ML estimates for known or invented materials.

When Li2SbAsO6 [R3] is calculated with ML-r2SCAN, the frequency of the most intense IR-active phonon is 490 cm^-1.
We ran ML-r2SCAN on BaPr2CaO5 [I4/mcm] and found that its frequency of the most intense IR-active phonon is 217 cm^-1.
We ran ML-r2SCAN+U and HSE06 on CaGa2Si4O12 [C2] and found that its frequency of the most intense IR-active phonon is 932 cm^-1.
When Ag3ThF7 [Cm] is calculated with ML-r2SCAN, the frequency of the most intense IR-active phonon is 275 cm^-1.
We ran ML-r2SCAN on La2CdGeO6 [R-3] and found that its frequency of the most intense IR-active phonon is 343 cm^-1.
We ran ML-r2SCAN on SrCuScOS2 [Cmcm] and found that its frequency of the most intense IR-active phonon is 328 cm^-1.
When Ra3WO5Cl2 [Cmcm] is calculated with ML-r2SCAN, the frequency of the most intense IR-active phonon is 665 cm^-1.
When Hf3TiO8 [I-42m] is calculated with ML-r2SCAN, the frequency of the most intense IR-active phonon is 487 cm^-1.